Machine-learning estimates, not calculations

{"compound": "monoclinic HfO2", "system": "nearest-neighbor pair of I substituting for O and Ba on the Hf site", "method": "ML-estimated HSE06", "remark": "shallow levels aren't counted", "position of the +3/+1 level above the VBM [eV]": 1.3}